Neural-network predictions (not first-principles results)

Q: What does ML-r²SCAN+rVV10 give for Pnma Pt2Ge3(100) on P21/m V2O5(001) (remark: this method failed a lab check)?
A: The work of interfacial separation is 1.10 J m-2.

Task: estimate the ML-r²SCAN+rVV10 result for SrTiO3(100) with a Li3NbO4(110) overlayer (remark: this method failed a lab check).
Answer: work of interfacial separation 1.30 J m-2

Task: estimate the ML-r²SCAN+rVV10 result for Ba4Ta2O9(0001) with a Mo5Si3(101) overlayer (remark: this method failed a lab check).
Answer: work of interfacial separation 1.02 J m-2

Task: estimate the ML-r²SCAN+rVV10 result for Sc2Se3(001) with a LaRh2(110) overlayer (remark: this method failed a lab check).
Answer: work of interfacial separation 1.84 J m-2